Predictions of a model fitted to DFT for known or invented materials (not simulated directly)

* HfMg<sub>3</sub>Ta<sub>7</sub>NbN<sub>12</sub> (P-31m), (0001)-oriented surface: ML-r2SCAN meta-GGA workfunction 3.68 eV
* Y<sub>5</sub>Ir<sub>3</sub> (P4/mmm), (104)-oriented surface: ML-r2SCAN meta-GGA workfunction 3.22 eV
* ScFeC (P4<sub>2</sub>/mmc), (103)-oriented surface: ML-DFT (PBEsol) workfunction 3.71 eV
* Rh2Zn9 (P21/c), (010) surface: ML-r2SCAN meta-GGA workfunction 4.35 eV
* SmCu₄Mg(110) surface (F-43m): ML-r2SCAN meta-GGA workfunction 3.93 eV
* TiTa3C (P4/nmm), (102) surface: ML-r2SCAN meta-GGA workfunction 4.25 eV
* RhFe (P4/mmm), (111)-oriented surface: ML-r2SCAN meta-GGA workfunction 4.62 eV
* Lu<sub>3</sub>Co<sub>5</sub> (Cmcm), (151)-oriented surface: ML-r²SCAN+rVV10 workfunction 3.45 eV